Every entry in this file is a machine-learned estimate of what the listed functional would return, not a calculated or measured result. Some random noise has been added.

According to ML-predicted DFT-HSE06, the binding energy of the complex (energy cost of separating the pair) for neutral defects for the N_Ge-Pt_Si complex in zinc-blende Si₀.₅Ge₀.₅ (F4̄3m, No. 216, ordered alloy phase) equals about 2.1 eV.
As for Ti(0001) on CaF2(111) (fluorite structure) with C at a coverage of 1/2 ML trapped beneath the film (remark: not checked against measurements), the relaxed work of separation (cost per unit area of detaching the film, with the impurity on the more favourable face) with ML-predicted DFT-r2SCAN comes out at 1.1 J m⁻².
Property: interstitial trapping energy (energy before capture minus energy after, neutral charge states throughout); system: the defect in diamond-cubic Ge (Fd-3m) made by adding interstitial Pt to the dopant-decorated vacancy Al2V; ML-predicted DFT-HSE06 value: 4.2 eV.
With the ML-predicted DFT-r2SCAN functional, the segregation energy (final minus initial energy as the dopant leaves the semiconductor interior for the best interface site) for a-Lu0.8Ti0.2O1.6 on Si(001) with the Cu_i defect at the interface (remark: an idealized interface; a learned potential made the glass) works out to -1.0 eV.
